amorphous Si50Hf50 oxide; ML-r2SCAN+rVV10 (remark: a learned potential made the glass); E_form: -3.30 eV/atom